# Values estimated by a neural network for real and hypothetical materials (not calculations)

Calculations on InAl$_4$Ho (F$\bar{4}$3m) with ML-DFT-r2SCAN yield an average imaginary part of the interband relative permittivity (800–2500 nm) of 78.
With ML-DFT-r2SCAN, we obtain for Ru$_5$Ca$_4$La (P$\bar{3}$m1) an average imaginary part of the interband relative permittivity (800–2500 nm) of 28.
With ML-DFT-r2SCAN, we obtain for Ir$_2$AlY$_2$ (C2/m) an average imaginary part of the interband relative permittivity (800–2500 nm) of 35.
With ML-DFT-r2SCAN, we obtain for ordered Sr$_{0.5}$Ca$_{0.5}$Ge (Immm) an average imaginary part of the interband relative permittivity (800–2500 nm) of 9.
With ML-DFT-r2SCAN, we obtain for Rh$_4$IrInNb$_2$MnBa$_2$ (P4/nmm) an average imaginary part of the interband relative permittivity (800–2500 nm) of 32.
With ML-DFT-r2SCAN, we obtain for Ga$_2$Pt$_2$LaBa (P4mm) an average imaginary part of the interband relative permittivity (800–2500 nm) of 30.
With ML-DFT-r2SCAN, we obtain for Au$_{28}$WPd$_4$Ga$_{16}$Pa$_7$Y$_8$ (R$\bar{3}$m) an average imaginary part of the interband relative permittivity (800–2500 nm) of 49.
With ML-DFT-r2SCAN, we obtain for Ba$_2$Ni$_6$Y (P4/mmm) an average imaginary part of the interband relative permittivity (800–2500 nm) of 34.
With ML-DFT-r2SCAN, we obtain for Cu$_6$PtSi (P4/mmm) an average imaginary part of the interband relative permittivity (800–2500 nm) of 41.
Calculations on SnIn$_{15}$Ta$_2$Li$_3$ (P$\bar{3}$m1) with ML-DFT-r2SCAN yield an average imaginary part of the interband relative permittivity (800–2500 nm) of 70.
Calculations on Ga$_5$Au$_4$Si (P$\bar{1}$) with ML-DFT-r2SCAN yield an average imaginary part of the interband relative permittivity (800–2500 nm) of 55.
Calculations on SrNi4In6 (I-42m) with ML-DFT-r2SCAN yield an average imaginary part of the interband relative permittivity (800–2500 nm) of 27.
Calculations on V$_2$BiS (R$\bar{3}$m) with ML-DFT-r2SCAN yield an average imaginary part of the interband relative permittivity (800–2500 nm) of 30.
With ML-DFT-r2SCAN, we obtain for PdZn$_2$Ca (Cmcm) an average imaginary part of the interband relative permittivity (800–2500 nm) of 41.
Calculations on Ir$_6$NiHf (P4/mmm) with ML-DFT-r2SCAN yield an average imaginary part of the interband relative permittivity (800–2500 nm) of 68.
Calculations on Au$_5$PdAg$_4$Al$_5$ (P4/mmm) with ML-DFT-r2SCAN yield an average imaginary part of the interband relative permittivity (800–2500 nm) of 34.